| formula | space group | functional | SOC-corrected r2SCAN band gap [eV] |
|---|---|---|---|
| NaI·H2O | Pmma | ML-r2SCAN with spin–orbit coupling | 4.1 |
| SnAgSr4AsBr8 | C2/m | ML-r2SCAN with spin–orbit coupling | 1.8 |
| wurtzite-stannite CdLi2GeS4 | - | ML-r2SCAN with spin–orbit coupling | 2.8 |
| ordered Rb0.625Li0.375Br | R-3m | ML-r2SCAN with spin–orbit coupling | 4.9 |
| (NH4)2WS4 | Pnma | ML-r2SCAN with spin–orbit coupling | 2.0 |
| Ca2SrAs2 | P-3m1 | ML-r2SCAN with spin–orbit coupling | 1.9 |
| K4GeP4S12 | C2/c | ML-r2SCAN with spin–orbit coupling | 2.5 |
| GaCaBaGeN | P21/m | ML-r2SCAN with spin–orbit coupling | 0.2 |